Estimated by a model fitted to DFT

| compound | symmetry | system | theory | remark | result |
|---|---|---|---|---|---|
| θ-Al2O3 | C2/m | Cu on Al's site next to Ge on Al's site | surrogate HSE06 | shallow levels aren't counted | (+/0) charge transition level above the VBM 1.02 eV |
| orthorhombic hafnia | Pca21 | Ti–W defect pair (Ti(Hf)–W(Hf)) | surrogate HSE06 | shallow levels aren't counted | (-/2-) charge transition level above the VBM 4.9 eV |
| beta-silicon carbide | - | Ag–B defect pair (Ag(Si)–B(Si)) | ML-HSE06 | shallow levels aren't counted | (+/0) charge transition level above the VBM 0.06 eV |
| rutile SnO2 | P42/mnm | S on O's site next to interstitial Ni | ML-estimated HSE06 | shallow levels aren't counted | (8+/6+) charge transition level above the VBM 0.12 eV |
| low quartz (silica) | - | C–Na defect pair (C(Si)–Na(Si)) | ML-HSE06 | shallow levels aren't counted | (2-/3-) charge transition level above the VBM 4.25 eV |
| bixbyite indium(III) oxide | Ia-3 | Be–vacancy defect pair (Be(In)–V(In)) | estimated HSE06 | shallow levels aren't counted | (-/3-) charge transition level above the VBM 2.51 eV |
| gallium nitride | - | Fe–Ni defect pair (Fe(Ga)–Ni(Ga)) | ML-HSE06 | shallow levels aren't counted | (0/-) charge transition level above the VBM 1.14 eV |
| wurtzite AlN | P63mc | Fe on Al's site next to a vacancy of Al | ML-HSE06 | shallow levels aren't counted | (+/0) charge transition level above the VBM 0.93 eV |